Estimates, from a fitted model

# ML-estimated formation enthalpy per atom [eV/atom]; ML-estimated Debye temperature Θ_D [K]
cadmium nitride, 0.25, 280
zirconium antimonide (Zr4Sb), -0.56, 240
LiFe2TeF11, -2.43, 300
cesium holmium fluoride (CsHoF4), -3.96, 240
Sr4ZrS2O12, -2.89, 400
ScTi4 intermetallic, -0.04, 370
Sc2Mg17 intermetallic, -0.06, 410
cerium neodymium nitride (CeNdN2), -1.71, 380
Ca9Sc2N8, -1.21, 490
Ni3Te2N2O6, -0.83, 350
gallium arsenide (GaAs3), -0.19, 280
manganese tungsten fluoride (MnWF6), -2.71, 250
Al4SiO8, -3.39, 860
erbium trihydride, -0.62, 420
Ta2SnCl4O12, -1.10, 220
F4RbYb, -3.89, 280
HoMo2 intermetallic, -0.01, 270
Ce4Zn3 intermetallic, -0.28, 180
NdCaAsO (P4/nmm), -2.48, 330
Pd(AsS2)2, -0.28, 190
lithium tungsten nitride (Li3WN3), -0.76, 420
copper silicide (CuSi2), 0.00, 480
PrClS, -2.56, 280
Sr2Te3Pb2O13, -1.74, 310